Estimates for ideal, clean interfaces

Compound & Theory & Remark & Work of interfacial separation [J/m²] \\
\hline
SiC(111)B (F$\bar{4}$3m)/hexagonal AlN(0001)B & ML-estimated r²SCAN+rVV10 & - & 3.44 \\
cubic AuZn(100)/tetragonal NbRu(101) & ML-estimated r²SCAN+rVV10 & - & 3.32 \\
hexagonal LaZn$_5$(10$\bar{1}$0)/orthorhombic Sr$_2$Sn(001) & ML-estimated r²SCAN+rVV10 & this method failed a lab check: work of separation & 1.52 \\
cubic BN(100)/cubic RbF(100) & ML-estimated r²SCAN+rVV10 & - & 0.64 \\
Pm-3m ScRh3(110) on R-3m RbSmSe2(10-14) & ML-estimated r²SCAN+rVV10 & this method failed a lab check: work of separation & 1.64 \\
hexagonal LaZn$_5$(10$\bar{1}$0)/orthorhombic Cu$_3$Al(021) & ML-estimated r²SCAN+rVV10 & - & 2.97 \\
cubic ThRh$_3$(100)/hexagonal LaZn$_5$(10$\bar{1}$0) & ML-estimated r²SCAN+rVV10 & - & 4.52 \\
tetragonal CoSn$_2$(110)/cubic ScRh$_3$(100) & ML-estimated r²SCAN+rVV10 & - & 3.45 \\
orthorhombic ZrSi$_2$(021)/tetragonal TiAl(001) & ML-estimated r²SCAN+rVV10 & - & 3.9 \\
tetragonal PdHg(101)/cubic TbHg(110) & ML-estimated r²SCAN+rVV10 & - & 2.21 \\
P-62m Pd2Si(10-10) on F-43m ScPtSb(110) & ML-estimated r²SCAN+rVV10 & this method failed a lab check: work of separation & 2.58 \\
cubic YSe(100)/tetragonal La$_2$Pd$_2$O$_5$(100) & ML-estimated r²SCAN+rVV10 & this method failed a lab check: work of separation & 1.33 \\